K2TiO3 [I-4m2], at 300 K by ML-r2SCAN meta-GGA -> isotope-pure lattice thermal conductivity (LTC) 2.42 W/(m·K)
Nb₆C₅/ZnSe(110) by ML-r2SCAN with HSE06 band edges (remark: this method failed a lab check) -> ΦBn 0.76 eV
(0001)-oriented Ir₇Si₄ surface [R-3m] by ML-r2SCAN meta-GGA -> γ_surf 1.89 J/m2
R3c BaB₂O₄(11-20)/P6₃/mmc WSe₂(0001) by ML-r2SCAN+rVV10 with HSE06 band edges -> VBO (BaB₂O₄ − WSe₂) -1.76 eV
(11-20)-oriented La₃CoAlTe₇ surface [P6₃], from the bulk band edges by ML-HSE06 hybrid DFT -> ionisation energy 4.44 eV
Ca₃IrCu [Pmmn] by ML-r2SCAN meta-GGA -> modulus of rigidity (G) 19.6 GPa
amorphous Si68Y19Sc13 oxynitride with 37% N by ML-r2SCAN meta-GGA (remark: a learned potential made the glass) -> estimated bandgap energy with band tails included 3.36 eV
Cs₅AsMo₄O₁₆ [C2/c], nitrogen atom occupying an oxygen lattice site by ML-r2SCAN with HSE06 band edges (remark: further charges may be stable) -> ε(−1/0) − Ev 1.92 eV
Cd₂Zn₃Se₃S₂ [Cmc2₁] by ML-r2SCAN meta-GGA -> valence-band hole effective mass 0.87 m0
Mg₄CeN₄ [P-1] by ML-r2SCAN meta-GGA (remark: without LO-TO splitting) -> highest phonon wavenumber at q = 0 (without LO–TO splitting) 661 1/cm
Ba₄MgZr₅O₁₅ [P4/m] by ML-r2SCAN meta-GGA -> valence-band hole effective mass 2.60 m0
β-Al₀.₅In₀.₅GaO₃/β-(Al₀.₇₅In₀.₂₅)₂O₃ heterostructure, pseudomorphic on β-Ga₂O₃(001) by an ML model of a dielectric-dependent hybrid+SOC (remark: this method failed a lab check) -> VBO (β-Al₀.₅In₀.₅GaO₃ − β-Al₁.₅In₀.₅O₃) 0.49 eV
Fm-3m KH(110) on Pm-3m BaZrO3(110) by ML-r2SCAN+rVV10 with HSE06 band edges -> VBO (KH − BaZrO₃) 0.78 eV
BAlSb₂ [I-42d], temperature: 300 by ML-r2SCAN+rVV10 -> isotopically pure average lattice thermal conductivity at room temperature (r2SCAN, BTE) 74 W/(m·K)
amorphous Ga29Ge18Se53 by ML-r2SCAN+rVV10 (remark: a learned potential made the glass) -> mass density ρm 4.82 g/cc
In [P6₃/mmc], Sn at infinite dilution by ML-r2SCAN meta-GGA -> ΔH_sol (elemental solute reference) 0.42 eV
TlV6Te10Se4 [I4/mmm] by ML-r2SCAN+rVV10 -> estimated band gap 0.00 eV
Ca₃(GaO₃)₂ [R-3c] by ML-r2SCAN0 -> high-frequency relative permittivity 3.16
IrTc deposited on amorphous HfO₂, with 4.5 O/nm² at the interface by ML-r2SCAN meta-GGA (remark: a learned potential made the glass) -> unrelaxed work of separation 2.54 J/m2
HgCdTe2 [I-42m], (001) surface, from the bulk band edges by ML-r2SCAN meta-GGA -> ionisation energy 5.13 eV
amorphous Si48C28N19H5 at 2.497 g/cm³ by ML-r2SCAN+rVV10 (remark: a learned potential made the glass) -> formation energy per atom (E_form) -0.16 eV atom⁻¹
Y₂Pt₉Al₁₆ [Immm], neutral platinum-site vacancy, in the platinum-rich limit by ML-r2SCAN meta-GGA -> defect formation energy 2.93 eV
Ba₈Gd₂Ta₄W₂O₂₇ [C2/c], at a temperature of 300 K by ML-r2SCAN meta-GGA -> isotope-pure lattice thermal conductivity (LTC) 1.72 W/(m·K)
phosphorene monolayer on a Cu(111) electrode by ML-r2SCAN+rVV10 -> unrelaxed work of separation W_sep 1.49 J/m2
Pm-3m TlBr(110) on F-43m BeTe(110) by ML-r2SCAN+rVV10 with HSE06 band edges -> VBO (TlBr − BeTe) -1.53 eV
42.4La₂O₃–27.1Ta₂O₅–18.6TiO₂–11.9SrO glass (mol%) by ML-r2SCAN+rVV10 (remark: a learned potential made the glass) -> Young modulus 84 GPa
Na in Ir at 600 K by ML-r2SCAN meta-GGA -> grain boundary segregation free energy -0.93 eV
ScGa3O6 [P2/c] by ML-r2SCAN meta-GGA -> B0 183 GPa
Fddd TiSi₂(001) contact on P6₃mc InN(10-10) by ML-r2SCAN+rVV10 with HSE06 band edges (remark: this method failed a lab check) -> ΦBn -0.79 eV
72.4P₂O₅–27.6MgO glass (mol%) by ML-r2SCAN+rVV10 (remark: a learned potential made the glass) -> mass density ρm 2.54 g/cc
amorphous Be₀.₇Hf₀.₃O₁.₃/MoS₂ monolayer interface by ML-r2SCAN with hybrid band edges (remark: a learned potential made the glass; this method failed a lab check) -> CBO (Be₀.₇Hf₀.₃O₁.₃ − MoS₂) 3.11 eV
Na₂CuSbS₄ [I-4], sulfur on the sodium site by ML-HSE06 hybrid DFT (remark: further charges may be stable) -> ε(−1/0) − Ev 0.98 eV